Machine-learning estimates, not calculations

According to ML-r2SCAN+rVV10, the interface between Pd(111) and ZrSi$_2$(001) (remark: this method has passed no lab check, and failed one on pairs that react) has a separation work of 4.33 J/m².
At the ML-r2SCAN+rVV10 level, the interface between Pb(001) and CaSnO$_3$(001) (remark: this method failed a lab check: a work of adhesion's change between two substrates) shows a separation work of 0.68 J/m².
At the ML-r2SCAN+rVV10 level, Fm-3m Pb(100) on P2/c ScNbO4(110) (remark: this method failed a lab check: work of separation) shows an ideal work of separation (W$_{sep}$) of 0.37 J/m².
According to ML-r2SCAN+rVV10, Al(111) on Pd2Si(0001) (Fe2P structure) (remark: this method has passed no lab check, and failed one on pairs that react) has a separation work of 2.84 J/m².
At the ML-r2SCAN+rVV10 level, a perovskite LaLuO$_3$(100)/orthorhombic Ag$_2$SeO$_4$(011) stack shows an ideal work of separation (W$_{sep}$) of 1.39 J/m².
According to ML-r2SCAN+rVV10, the interface between Mo(110) and BaSO$_4$(100) (remark: this method failed a lab check: a work of adhesion's change between two substrates) has a separation work of 0.82 J/m².
At the ML-r2SCAN+rVV10 level, an orthorhombic Ta$_3$N$_5$(001)/tetragonal Ga$_2$Te$_5$(101) stack shows an ideal work of separation (W$_{sep}$) of 0.6 J/m².
At the ML-r2SCAN+rVV10 level, a hexagonal WN(10-10)/orthorhombic BaAg$_2$(011) stack shows an ideal work of separation (W$_{sep}$) of 1.38 J/m².
According to ML-r2SCAN+rVV10, Pm-3m NiAl(110) on I4/mcm Co2B(101) has an ideal work of separation (W$_{sep}$) of 4.08 J/m².
At the ML-r2SCAN+rVV10 level, a MAX-phase Ti$_2$GaN(0001)/trigonal Sm$_2$O$_2$S(0001) stack (remark: this method failed a lab check: work of separation) shows an ideal work of separation (W$_{sep}$) of 2.74 J/m².
According to ML-r2SCAN+rVV10, P63/mmc Zr2InN(0001) on P63/m Nb3S4(11-20) has an ideal work of separation (W$_{sep}$) of 2.83 J/m².
According to ML-r2SCAN+rVV10, a cubic LaS(100)/tetragonal HfO$_2$(001) stack (remark: this method failed a lab check: work of separation) has an ideal work of separation (W$_{sep}$) of 1.13 J/m².